Task: estimate the ML-HSE06 result for SrMgAl2B2O8 [Pmc21].
Answer: formation energy -2.93 eV/atom

Q: What does ML-r2SCAN give for Hf2InN [R-3m]?
A: The formation energy is -1.08 eV/atom.

Task: estimate the ML-rev-vdW-DF2 result for PF3 [P2_13].
Answer: formation energy -2.37 eV/atom

Q: What does ML-r2SCAN give for AuSbSe [P2_13]?
A: The formation energy is -0.12 eV/atom.

Q: What does ML-r2SCAN give for OAl3Se6 [P-31m]?
A: The formation energy is -1.02 eV/atom.

Task: estimate the ML-r2SCAN+U result for Mg4NiMn3O8 [R-3m].
Answer: formation energy -2.41 eV/atom

Q: What does ML-r2SCAN give for NiAl31O48 [P1]?
A: The formation energy is -3.25 eV/atom.

Q: What does ML-r2SCAN+rVV10 give for PdBi3Sn [P2_1/m]?
A: The formation energy is -0.08 eV/atom.